| compound | symmetry | system | functional | remark | result |
|---|---|---|---|---|---|
| a-SiO2/a-HfO2 interface with Rb–Sr oxide interlayer (cation ratio 50:50) | - | - | ML-r²SCAN | a learned potential made the glass; this method failed a lab check; the HfO2 is largely crystalline | ΔVt -1.766 V |
| Pd7Cu4Zn | P-3m1, trigonal | - | ML-r²SCAN | - | Drude plasma energy ħΩ_p 5.35 eV |
| TaC(100)/1L-Sb2Te3 contact | - | - | ML-r²SCAN+rVV10 with HSE06 band edges | this method failed a lab check | Schottky barrier height for electrons -0.39 eV |
| Tl4TiO4 | P21/c, monoclinic | - | ML-r²SCAN+U, without spin-orbit coupling, over all directions | - | me* 0.65 m₀ |
| Ba3FeNi2O9 | P-3m1, trigonal | - | ML-r²SCAN | - | estimated VBM–CBM gap 0.00 eV |
| Au(111) on Li2O(110) (antifluorite structure) | - | - | ML-r²SCAN+rVV10 with HSE06 band edges | - | Schottky barrier height for electrons 4.33 eV |
| (110) PdBi surface | Pm-3m, cubic | - | ML-RPBE | - | RPBE adsorption energy of C 4.11 eV |
| Y3Cu2AgSnSe8 | P-1, triclinic | - | ML-r²SCAN+rVV10 | without LO-TO splitting | highest Γ-point phonon frequency 225 cm^-1 |
| ZnxCd1−xSe (x = 0.375)/AlxGa1−xAs (x = 0.0625) interface on a (001) Zn0.625Cd0.375Se substrate | - | - | ML-HSE06+SOC | this method failed a lab check | VBO (first layer relative to the second layer) -0.84 eV |
| GdI2Cl | P21/c | - | ML-r²SCAN+rVV10 | - | effective mass of a hole (m*h) 1.60 m₀ |
| amorphous Ta81Mo11Nb8 oxide | - | - | ML-r²SCAN | a learned potential made the glass | static k value 19.6 |
| Al2Co3B5 | Imm2, orthorhombic | - | ML-r²SCAN | - | formation energy from the elements -0.21 eV atom⁻¹ |
| Ag(111) on MgSiN2(100) (β-NaFeO2 structure) | - | - | ML-r²SCAN+rVV10 with HSE06 band edges | - | Schottky barrier height for electrons 3.44 eV |
| BaAl9ZrO15(BO3) | P63/m, hexagonal | - | ML-r²SCAN | - | estimated VBM–CBM gap 5.58 eV |
| ScAl15Si8Se8 | C2, monoclinic | - | ML-r²SCAN | - | me* 0.60 m₀ |
| Ti(0001) on Pb-ended PbTiO3(100) (tetragonal perovskite structure) | - | - | ML-r²SCAN+rVV10 with HSE06 band edges | - | Schottky barrier height for electrons 0.53 eV |
| amorphous Al72Si19Hf9 oxide | - | - | ML-r²SCAN+rVV10 | a learned potential made the glass | Young's modulus E 137 GPa |
| Cu2MgLu2S5 | Cm, monoclinic | - | ML-r²SCAN | - | direction-averaged phonon thermal conductivity of the isotopically pure crystal at 300 K from the Boltzmann transport equation with r2SCAN 3.09 W/(m K) |
| RbZnF3 | Cmmm, orthorhombic | - | ML-r²SCAN+U | - | estimated VBM–CBM gap 5.09 eV |
| GdInF6 | Fm-3m, cubic | - | ML-r²SCAN | - | me* 0.65 m₀ |
| amorphous Al44Pb32Hf24 oxynitride with 46% N | - | - | ML-r²SCAN+rVV10 | a learned potential made the glass | Young's modulus E 102 GPa |
| inverse spinel Zn2SnO4 | P4122, tetragonal | bromine incorporated on the oxygen sublattice (Br_O), growth conditions giving the lowest defect formation energy | ML-r²SCAN with HSE06 band edges | further charges may be stable | formation energy with the Fermi level at midgap 0.57 eV |
| LaYCoAlO6 | P-1, triclinic | - | ML-HSE | - | estimated VBM–CBM gap 3.97 eV |
| Pm-3m HoTl(110) on P42/mnm SnO2(101), fit 4 | - | - | ML-r²SCAN+rVV10 with HSE06 band edges | this method failed a lab check; 4f levels left out | Schottky barrier height for electrons -0.41 eV |